Ca2N2Zn in I4/mmm, silicon-on-nitrogen substitution (SiN) by ML-DFT-HSE06 (remark: further charges may be stable) -> E(0/-1) - E_VBM 1.07 eV
Au2Ge in P42/mnm by ML-DFT-r2SCAN -> resistivity ρ at 300 K 26.7 μΩ-cm
trigonal Sm2O2S(0001) on top of orthorhombic CsCuO(110) by ML-r2SCAN+rVV10 (remark: this method failed a lab check) -> work of separation (WoS) 0.22 J m-2
Cs3InAl2Se6 in I-4, Al vacancy by ML-r2SCAN+rVV10 with HSE06 band edges (remark: further charges may be stable) -> E(0/-1) - E_VBM 1.26 eV
BaCu3Zn9 in C2/m, (201) surface by ML-DFT-r2SCAN -> vacuum work function 3.40 eV
CuAl2PN4 in I-4 by ML-r2SCANh -> static k value 8.7
H9SrTc in Cmcm by ML-DFT-r2SCAN -> static k value 11.0
film of Fe3Pt on amorphous HfO2 by ML-DFT-r2SCAN (remark: a learned potential made the glass) -> unrelaxed work of separation 2.02 J m-2
Nb3Pt in Pm-3n, Pt and Nb on each other's sites, charge: 0 by ML-DFT-r2SCAN -> defect formation energy E_form of a closely spaced antisite pair 0.72 eV
AlGePSr2 in P21/m, carbon-on-phosphorus substitution (CP) by ML-r2SCAN+rVV10 with HSE06 band edges (remark: further charges may be stable) -> E(0/-1) - E_VBM 0.25 eV
F6NaRbSi in Cmmm by ML-DFT-HSE06 -> optical permittivity ε_opt 1.86
CaS2Sr in I41/amd, native sulfur interstitial (S_{i}) by ML-DFT-HSE06 (remark: further charges may be stable) -> E(0/-1) - E_VBM 2.74 eV
β-Al0.25In0.5Ga1.25O3/β-(AlxIn1−x)2O3 (x = 0.75) heterostructure, coherently strained to (010)-oriented β-In0.25Ga1.75O3 by an ML model of a dielectric-dependent hybrid with spin–orbit coupling (remark: this method failed a lab check) -> conduction-band offset (β-Al1.5In0.5O3 minus β-Al0.25In0.5Ga1.25O3) 1.08 eV
A15 W, dilute Te impurity by ML-DFT-r2SCAN -> dissolution energy from the elemental solute 3.04 eV
Ca2AgZn in P-3m1 by ML-r2SCAN+rVV10 -> bulk modulus B_0 36.6 GPa
Hf2GaSn4 in P3, (0001) surface by ML-DFT-r2SCAN -> vacuum work function 4.24 eV
trigonal CaZn2As2(0001) on top of cubic Cu(100) by ML-r2SCAN+rVV10 (remark: this method failed a lab check) -> work of separation (WoS) 1.81 J m-2
As4BeGeSiZn in I-4, phosphorus-on-silicon substitution (PSi) by ML-r2SCAN with HSE06 band edges (remark: further charges may be stable) -> E(+1/0) - E_VBM 1.13 eV
Au5Sn/diamond(111) metal-semiconductor junction by ML-DFT-r2SCAN -> interfacial energy γ 3.56 J m-2
Cu3Ni2Sr in Cmcm by ML-DFT-r2SCAN -> bulk modulus B_0 101 GPa
CoInRuTa (110) surface in F-43m by ML-DFT-r2SCAN -> surface energy σ 2.06 J m-2
Ag6La7Pd6Sb in P21/m by ML-DFT-r2SCAN -> bulk modulus B_0 72 GPa
MoN2Sc (0001) surface in R3m by ML-DFT-PBEsol -> vacuum work function 4.50 eV
CeLa2Na3Se6 in C2/m by ML-r2SCAN+rVV10 -> ΔH_f -2.01 eV per atom
AgCoTi (111) surface in P4/nmm by ML-DFT-r2SCAN -> vacuum work function 4.11 eV
O6Pt2RhZn (010) surface in Cmmm by ML-DFT-r2SCAN -> surface energy σ 1.44 J m-2
YMn3Ge2 in C2/m, (100) surface by ML-DFT-r2SCAN -> vacuum work function 3.84 eV
tetragonal PtS(101) on a cubic PbS(100) substrate by ML-r2SCAN+rVV10 with HSE06 band edges -> valence-band offset (PtS minus PbS) -0.32 eV
VRh3/GaSb(001) metal-semiconductor junction by ML-DFT-r2SCAN -> interfacial energy γ 0.32 J m-2
At3KMg3Na2Ni3O18 in P-1 by ML-r2SCAN+U -> electron band mass 0.66 m₀
Ba2Cl6V (010) surface in P21/c by ML-DFT-r2SCAN -> ionization potential 4.77 eV
BaCeCl6 (100) surface in C2/m, from the bulk band edges by ML-r2SCAN+rVV10 -> ionization potential 7.86 eV